Machine-learning estimates, not calculations

Im-3m Mo(111) on P6322 BaAl2O4(0001)
functional: ML-predicted r²SCAN+rVV10
remark: this method failed a lab check: work of separation
work of separation: 1.68 J/m²

tetragonal Pt2Si(101) with a CdI2-type PdTe2(0001) overlayer
functional: ML-predicted r²SCAN+rVV10
work of separation: 1.81 J/m²

Fm-3m Co(100) on P41212 SiO2(101)
functional: ML-predicted r²SCAN+rVV10
remark: this method failed a lab check: work of separation
work of separation: 1.76 J/m²

C2/m Hf2Te(001) on Fm-3m VN(100)
functional: ML-predicted r²SCAN+rVV10
work of separation: 1.5 J/m²

P63/mmc Ru(0001) on C2/c V2Se9(110)
functional: ML-predicted r²SCAN+rVV10
remark: this method failed a lab check: work of separation
work of separation: 2.37 J/m²

half-Heusler NdPdBi(110) with a tetragonal YB4(001) overlayer
functional: ML-predicted r²SCAN+rVV10
remark: this method failed a lab check: work of separation
work of separation: 2.32 J/m²

pyrochlore Gd2Sn2O7(110) with a rhombohedral RbLuO2(10-14) overlayer
functional: ML-predicted r²SCAN+rVV10
work of separation: 1.3 J/m²

MnP-type PdSi(011) covered by Al(111)
functional: ML-predicted r²SCAN+rVV10
remark: this method has passed no lab check, and failed one on pairs that react
work of separation: 2.12 J/m²

cubic Ge(111) with a hexagonal HfB2(11-20) overlayer
functional: ML-predicted r²SCAN+rVV10
remark: this method failed a lab check: work of separation
work of separation: 2.81 J/m²

cubic SrHg(110) with a cubic NbC(100) overlayer
functional: ML-predicted r²SCAN+rVV10
work of separation: 1.36 J/m²

hexagonal TlInS2(0001) with an orthorhombic SrZnO2(100) overlayer
functional: ML-predicted r²SCAN+rVV10
work of separation: 0.32 J/m²

Pn-3m Ag2O(110) on I222 Ag2BaSnS4(001)
functional: ML-predicted r²SCAN+rVV10
work of separation: 1 J/m²